Estimated by a model fitted to DFT

1. ZnTe, Ta_i migration, q=+1: estimated r²SCAN migration barrier 1.28 eV
2. SiC (space group P63mc), Mg migration by the interstitial mechanism, 4H, charge +2: ML-r²SCAN migration barrier 2.21 eV
3. WSe2 (space group P63/mmc), vanadium migration by the interstitial mechanism, bulk 2H, charge +1: ML-HSE06 migration barrier 1.16 eV
4. polar orthorhombic HfO2, Ru_i migration, q=0: ML-predicted r²SCAN migration barrier 1.9 eV
5. Al2O3 (space group R-3c), Sn migration by the interstitial mechanism, corundum, charge +2: ML-predicted HSE06 migration barrier 2.46 eV
6. rutile GeO2, Fe_i migration, q=0: ML-HSE06 migration barrier 0.4 eV
7. WC-type TaN, diffusion of Ta-site As via Ta vacancies: ML-predicted r²SCAN migration barrier 3.36 eV
8. GaP, Sb_i migration, q=+3: surrogate r²SCAN migration barrier 1.6 eV
9. TiN, diffusion of N-site H via N vacancies: ML-predicted r²SCAN migration barrier 2.18 eV
10. GaN (space group P63mc), Nb migration by the vacancy mechanism, wurtzite, on Ga's site, paired with a vacancy of Ga, charge -1: ML-predicted HSE06 migration barrier 2.79 eV
11. wurtzite BeO, diffusion of O-site As via O vacancies, q=-1: ML-predicted HSE06 migration barrier 4.98 eV
12. AlAs, O_i migration, q=0: ML-predicted r²SCAN migration barrier 2.14 eV
13. YOF (space group R-3m), Ru migration by the interstitial mechanism, rhombohedral, charge +1: ML-predicted r²SCAN migration barrier 2.13 eV
14. zinc-blende ZnS, diffusion of Zn-site Ni via Zn vacancies, q=-2: ML-predicted r²SCAN migration barrier 1.55 eV
15. zinc-blende BN, diffusion of N-site Cl via N vacancies, q=-1: ML-HSE06 migration barrier 7.4 eV
16. Si, diffusion of Si-site B via Si vacancies, q=+1: estimated HSE06 migration barrier 2.21 eV